All results below come from a machine-learned surrogate that estimates what the named method would give; none is a calculation or measurement. Some random noise has been added.

ML-estimated r2SCAN relaxed adhesion energy (work per area to split the interface, minimized over which surface keeps the impurity) for the Mo(110)/Sr-ended SrZrO3(101) (orthorhombic perovskite structure) interface with 8.9e14 S atoms per square centimetre (remark: not checked against measurements): 0.52 J/m2.
For a system consisting of an interface holding 8.7e14 atoms/cm² of F between Cu(111) and MgGa2O4(001) (spinel structure) (remark: not checked against measurements), the ML-estimated r2SCAN relaxed separation work (lower of the values for leaving the impurity on the film or on the substrate) is 0.6 J/m2.
This section concerns the Co(0001)/WO3(001) (monoclinic tungsten trioxide structure) junction incorporating 4.6 atoms/nm² of C (remark: not checked against measurements), whose film-substrate work of separation (including relaxation, with the impurity remaining on the surface where it is more stable) in ML-estimated r2SCAN is 0.75 J/m2.
ML-estimated r2SCAN puts the relaxed separation work (lower of the values for leaving the impurity on the film or on the substrate) for an interface holding 3.4e14 atoms/cm² of H between K(110) and rock salt-type TiC(110) (remark: not checked against measurements) at 0.8 J/m².
The ML-estimated r2SCAN film-substrate work of separation (including relaxation, with the impurity remaining on the surface where it is more stable) for Ta(110) bonded to corundum-type Al2O3(11-20) with C at 0.50 monolayer coverage in between (remark: not checked against measurements) is about 1.0 J/m2.
The table lists the ML-estimated r2SCAN+rVV10 relaxed work of adhesion for Ti(0001) on β-YF3-type YF3(001) with N at 0.25 monolayer coverage trapped beneath the film (remark: this method failed a lab check: a work of adhesion's change between two substrates) as about 1.5 J/m2.
Modelling WB(112) (α-MoB structure) covered first with 1.2e15 Cl atoms per square centimetre and then with NiAl(110) (remark: this method has passed no lab check, and failed one on pairs that react) with ML-estimated r2SCAN+rVV10, one finds that the interfacial work of separation (both surfaces relaxed, impurity retained by the one that binds it more strongly) is 1.17 J/m².
The table lists the ML-estimated r2SCAN+rVV10 work of separation for an overlayer of Fe(110) on delafossite-type PdCoO2(01-12) with O at a coverage of 3/4 ML at the buried interface (remark: this method has passed no lab check, and failed one on pairs that react) as 1.1 J/m2.
Property: film-substrate work of separation (including relaxation, with the impurity remaining on the surface where it is more stable); system: the Sn(100)/β-gallia-type Ga2O3(100) interface with S at a coverage of 1.25 ML (remark: not checked against measurements); ML-estimated r2SCAN value: about 0.2 J/m².
[ML-estimated r2SCAN] The work of separation for the interface between La(111) and CaF2(110) (fluorite structure) containing a sheet density of 1.1e15 S atoms per cm² (remark: not checked against measurements) is about 0.7 J/m².
As for the Pt(111)/SnO2(110) (rutile structure) interface after the addition of H at a dose of 1.2e15 cm^-2 (remark: this method failed a lab check: a work of adhesion's change between two substrates), the work of separation after relaxation with ML-estimated r2SCAN+rVV10 comes out at 0.95 J/m2.
The value we adopt for the ML-estimated r2SCAN+rVV10 relaxed separation work (lower of the values for leaving the impurity on the film or on the substrate) of Ir(111) bonded to V-ended VB2(0001) (aluminium diboride structure) with O at 1/4 monolayer coverage in between (remark: this method has passed no lab check, and failed one on pairs that react) is 3.6 J/m2.
Within ML-estimated r2SCAN, the relaxed separation work (lower of the values for leaving the impurity on the film or on the substrate) for the Au(111)-on-MgWO4(010) (wolframite structure) interface carrying 13.8 S atoms per square nanometre (remark: not checked against measurements) comes to about 0.1 J/m².
The ML-estimated r2SCAN+rVV10 functional places the work of separation after relaxation for Ru(0001) bonded to baddeleyite-type HfO2(-111) with S at 11.5 atoms per nm² in between (remark: this method failed a lab check: a work of adhesion's change between two substrates) at 0.6 J/m2.
The ML-estimated r2SCAN prediction for the interfacial work of separation of a layer of Cu(111) on a substrate of Nb-ended NbB2(0001) (aluminium diboride structure) with O at a coverage of 0.77 ML sandwiched between them (remark: not checked against measurements) is 0.87 J/m2.
Using ML-estimated r2SCAN+rVV10, we find that the work of separation (relaxed, with the impurity staying on whichever surface gives the lower energy) for an overlayer of Bi(0001) on tungsten carbide-type TaN(10-10) with 6.9 H atoms per square nanometre at the buried interface (remark: this method has passed no lab check, and failed one on pairs that react) is 0.4 J/m2.
